Rough figures, taken from calculations and perturbed at random.

Our approximate HSE06 estimate of the energy at the top of the highest solute-atom jump for Vac_Ga-mediated Si_Ga diffusion in β-Ga₂O₃ (No. 12, -2 charge state) (remark: r2SCAN's barrier changed by +0.40 eV from the smaller supercell to the larger, so it may not be converged in the cell's size) is about 3.7 eV.
The energy at the top of the highest solute-atom jump that approximate r²SCAN assigns to Sc migration by the vacancy mechanism in GaP (F-43m, zinc-blende, on Ga's site, paired with a vacancy of Ga, charge -3) is about 0.3 eV.
Within the approximate r²SCAN approximation, the energy at the top of the highest solute-atom jump for C migration by the vacancy mechanism in ZrO2 (P21/c, monoclinic, on O's site, paired with a vacancy of O, charge 0) takes the value 2.23 eV.
If you need the energy at the top of the highest solute-atom jump for Vac_O-mediated S_O diffusion in tetragonal TiSrO₃ (No. 140, +2 charge state), approximate HSE06 gives 0.5 eV.
As for Vac_O-mediated Cl_O diffusion in tetragonal TiSrO₃ (No. 140, +3 charge state) (remark: The guest and the vacancy have formal charges of one sign, so they may repel, and be kept together only by the definition), the energy at the top of the highest solute-atom jump with approximate r²SCAN comes out at about 0.98 eV.
Applied to Vac_Si-mediated O_Si diffusion in 3C-SiC (No. 216, neutral, unpaired electrons: 2) (remark: The search reached its limit of time before it had tried every likely hop, so a lower path is likelier than usual; In r2SCAN the search met a form with two or more host atoms on other elements' sites, 4.7 eV under the path's top; The r2SCAN search in 128 sites also met a path whose top is at only about 6.1 eV; If the spin changes on the way, to 0 unpaired electrons, the barrier in r2SCAN could be as low as 4.90 eV, or lower if opposite spins part; If the spin changes on the way, to 0 unpaired electrons, the barrier in HSE06 could be as low as 5.23 eV, or lower if opposite spins part; In r2SCAN, in the smaller cell, this record's own spin lies at only 5.03 eV at the highest saddle of the path with 0 unpaired electrons), approximate HSE06 gives the energy at the top of the highest solute-atom jump as 6.90 eV.
Next is W migration by the vacancy mechanism in TaC (Fm-3m, rock-salt, on Ta's site, paired with a vacancy of Ta), where approximate r²SCAN puts the energy at the top of the highest solute-atom jump at about 4.88 eV.
The short answer is that the approximate r²SCAN energy at the top of the highest solute-atom jump for Vac_P-mediated Se_P diffusion in GaP (-2 charge state) is 2.42 eV.
In this work, the energy at the top of the highest solute-atom jump for Vac_Ge-mediated B_Ge diffusion in Ge (-1 charge state) (remark: At the lowest form or the saddle a carrier is only weakly bound, and spreads over much of the supercell) at the approximate r²SCAN level is 2.23 eV.
The approximate r²SCAN prediction for the energy at the top of the highest solute-atom jump of Vac_Ta-mediated W_Ta diffusion in rock salt TaC (No. 225) is 4.65 eV.
We consider Vac_Y-mediated Al_Y diffusion in bixbyite Y₂O₃ (No. 206, -3 charge state), for which the approximate HSE06 energy at the top of the highest solute-atom jump is 2.04 eV.
Estimated energy at the top of the highest solute-atom jump for Vac_Zr-mediated Nb_Zr diffusion in monoclinic ZrO₂ (No. 14, -3 charge state) (approximate r²SCAN): 3.11 eV.
Evaluating the energy at the top of the highest solute-atom jump for Vac_Ti-mediated Zn_Ti diffusion in TiN with approximate r²SCAN gives 1.60 eV.
If approximate HSE06 is used for Vac_Hf-mediated Y_Hf diffusion in monoclinic HfO₂ (No. 14, -5 charge state) (remark: The guest and the vacancy have formal charges of one sign, so they may repel, and be kept together only by the definition), the resulting energy at the top of the highest solute-atom jump is about 2.6 eV.
This section concerns Vac_Ti-mediated Mo_Ti diffusion in TiN (remark: The test that the top is a first-order saddle didn't settle), whose energy at the top of the highest solute-atom jump in approximate r²SCAN is about 4.06 eV.
